Machine-learning estimates, not calculations

Crystal; Space group; System; Theory; Remark; Result
ferroelectric orthorhombic HfO2; -; calcium-on-hafnium substitution paired with a tantalum-on-hafnium substitution; ML-estimated DFT-HSE06; shallow levels aren't counted; (-5/-6) defect level above the top of the valence band 5.87 eV
4H-SiC; P63mc; Pd on Si's site next to a vacancy of Si; surrogate DFT-HSE06; -; pair binding energy (positive means attraction) for neutral pair from neutral constituents 0.82 eV
2H-WS2; P63/mmc; Hf on W's site next to Ta on W's site; ML-predicted DFT-HSE06; -; pair binding energy (positive means attraction) for (Hf_W-Ta_W)^{-3} formed from Hf_W^{-2} + Ta_W^{-1} -1.09 eV
InP; -; vacancy-mediated niobium diffusion on the indium sublattice, 2- charge state; estimated DFT-r2SCAN; -; migration barrier 1.8 eV
rutile GeO2; -; hafnium-on-germanium substitution paired with an interstitial nickel atom; estimated DFT-HSE06; shallow levels aren't counted; (+1/0) defect level above the top of the valence band 2.99 eV
Sc2O3; Ia-3, no. 206; germanium hopping between interstitial positions, bixbyite, 2- charge state; ML-DFT-HSE06; -; migration barrier 1.51 eV
GaSb; -; beryllium-on-gallium substitution paired with an interstitial chromium atom; estimated DFT-HSE06; -; pair binding energy (positive means attraction) for (Be_Ga-Cr_i)^{+1} formed from Be_Ga^{-1} + Cr_i^{+2} 0.65 eV
GaAs; -; phosphorus-on-gallium substitution paired with an interstitial nickel atom; surrogate DFT-HSE06; -; pair binding energy (positive means attraction) for (P_Ga-Ni_i)^{0} formed from P_Ga^{0} + Ni_i^{0} 0.54 eV
Ge; Fd-3m; K migration by the interstitial mechanism, diamond-cubic, charge +1; ML-estimated DFT-r2SCAN; -; migration barrier 1.29 eV
α-Al2O3; -; interstitial iron atom paired with an interstitial nitrogen atom; surrogate DFT-HSE06; -; pair binding energy (positive means attraction) for (Fe_i-N_i)^{+1} formed from Fe_i^{+1} + N_i^{0} 1.76 eV
Si; -; substitutional selenium paired with an interstitial sodium atom; ML-estimated DFT-HSE06; -; pair binding energy (positive means attraction) for neutral pair from neutral constituents 0.57 eV
wurtzite BeO; P63mc; Y on Be's site next to interstitial Co; estimated DFT-HSE06; shallow levels aren't counted; (+1/0) defect level above the top of the valence band 6.45 eV
MgO; Fm-3m; Sb migration by the interstitial mechanism, rock-salt, charge +3; ML-estimated DFT-HSE06; -; migration barrier 2.17 eV
ZrSiO4; I41/amd, no. 141; boron-on-zirconium substitution paired with a silicon antisite on the oxygen site; ML-predicted DFT-HSE06; shallow levels aren't counted; (+5/+3) defect level above the top of the valence band 1.88 eV
GaP; -; zinc-on-gallium substitution paired with a zirconium-on-gallium substitution; ML-predicted DFT-HSE06; -; pair binding energy (positive means attraction) for EF at the VBM 0.43 eV
cuprite Cu2O; -; niobium-on-copper substitution paired with an interstitial lithium atom; ML-predicted DFT-HSE06; -; pair binding energy (positive means attraction) for (Nb_Cu-Li_i)^{0} formed from Nb_Cu^{0} + Li_i^{0} 0.25 eV
hexagonal La2O3; P-3m1, no. 164; molybdenum-on-lanthanum substitution paired with an yttrium-on-lanthanum substitution; ML-estimated DFT-HSE06; -; pair binding energy (positive means attraction) for EF at the CBM 0 eV
AlAs; -; carbon-on-aluminum substitution paired with an interstitial lithium atom; ML-DFT-HSE06; shallow levels aren't counted; (+2/0) defect level above the top of the valence band 1.05 eV
ZnTe; F-43m; Br migration by the interstitial mechanism, zinc-blende, charge +1; ML-predicted DFT-HSE06; -; migration barrier 0.75 eV
GaN; P63mc; Ba migration by the vacancy mechanism, wurtzite, on Ga's site, paired with a vacancy of Ga, charge -4; ML-DFT-r2SCAN; -; migration barrier 2.67 eV
cubic diamond (C); -; interstitial lithium atom paired with an interstitial manganese atom; ML-estimated DFT-HSE06; -; pair binding energy (positive means attraction) for (Li_i-Mn_i)^{+1} formed from Li_i^{+1} + Mn_i^{0} 1.92 eV
low quartz (SiO2); -; yttrium-on-silicon substitution paired with the silicon vacancy; ML-DFT-HSE06; -; pair binding energy (positive means attraction) for (Y_Si-V_Si)^{-1} formed from Y_Si^{-1} + V_Si^{0} 3.12 eV
InGaZnO4; P2/m; Hf on Ga's site next to Na on Ga's site, an ordered alloy; ML-estimated DFT-HSE06; -; pair binding energy (positive means attraction) for (Hf_Ga-Na_Ga)^{-1} formed from Hf_Ga^{+1} + Na_Ga^{-2} 0.93 eV
2H-WSe2; P63/mmc; Ta on W's site next to Ti on W's site; ML-DFT-HSE06; -; pair binding energy (positive means attraction) for EF at the CBM -1.03 eV